formula & symmetry & system & method & remark & result \\
\hline
Na$_2$ZnCaO$_4$ & P2/c & - & ML-r2SCAN+U & - & ΔH$_f$ -1.77 eV atom⁻¹ \\
a-Ge$_{29}$S$_{55}$Se$_{16}$ & - & - & ML-r2SCAN+rVV10 & a learned potential made the glass & energy of formation -0.22 eV atom⁻¹ \\
SbO$_2$(OH) & P2$_1$/c & - & ML-r²SCAN & - & predicted band gap 2.65 eV \\
Sc$_3$Cu$_2$ & R-3 & - & ML-r²SCAN & - & ΔH$_f$ -0.15 eV atom⁻¹ \\
La$_2$Am$_2$Se$_7$ & Imm2 & - & ML-HSE & - & predicted band gap 0.00 eV \\
Sn$_6$SbSe$_3$S$_2$ & C2/m & - & ML-r2SCAN+rVV10 & - & predicted band gap 0.00 eV \\
Ti$_5$VCrBi & Amm2 & - & ML-r²SCAN & - & G-modulus 45.8 GPa \\
NaBiSe$_2$ & C2/c & - & ML-G0W0 with spin-orbit coupling & - & predicted band gap 0.97 eV \\
CdNiTe$_4$ bilayer & - & - & ML-r2SCAN+rVV10 & this method failed a lab check & energy per unit area required to separate the layers 0.489 J/m² \\
Ba6HfO8 & Fm-3m & O migration by the vacancy mechanism, charge: -2, path: the easiest & ML-r2SCAN on a learned potential's paths & - & migration barrier 1.14 eV \\
CuAu (101) bonded to tungsten dioxide (111) (tugarinovite structure) & - & - & ML-r2SCAN+rVV10 & this method failed a lab check & reversible work per unit area to separate the interface into two free surfaces 1.44 J/m² \\
Sm4GeSi3 & Im-3, no. 204 & - & ML-r²SCAN & - & K$_0$ 80 GPa \\